ScNiSi on SiGe(110) by ML-r²SCAN => interface energy 0.8 J/m²